Approximate values: calculated results with some random noise added.

Approximate PBE0 predicts the (+/0) level relative to the valence band maximum for aluminum-site magnesium in corundum (Al$_{2}$O$_{3}$) to be about 0.6 eV.
Density functional theory with approximate r2SCAN meta-GGA puts the (0/−) level relative to the valence band maximum for a complex of titanium-site magnesium and titanium-site magnesium in anatase (TiO$_{2}$) (remark: the host may rearrange around Mg_Ti–Mg_Ti(0); the host may rearrange around Mg_Ti–Mg_Ti(-1)) at 0.5 eV.
Applied to a complex of gallium-site titanium and the hydrogen interstitial in monoclinic Ga$_{2}$O$_{3}$ (remark: at or just beyond a band edge in HSE06), approximate r2SCAN meta-GGA gives the (+/−) level relative to the valence band maximum as 3.67 eV.
Result for a complex of oxygen-site fluorine and oxygen-site fluorine in bixbyite Y$_{2}$O$_{3}$, approximate PBE0 level, (−/2−) level relative to the valence band maximum: 6.24 eV.
This section concerns a complex of indium-site hafnium and a gallium vacancy in InGaZnO$_{4}$ (P2/m, an ordered alloy) (remark: Hf_In–v_Ga can rearrange into a lower defect), whose (−/2−) level relative to the valence band maximum in approximate r2SCAN meta-GGA is about 0.7 eV.
In the approximate PBE0 description of a vacancy of Al next to a vacancy of N in wurtzite AlN (P63mc), the (0/−) level relative to the valence band maximum is 2.71 eV.
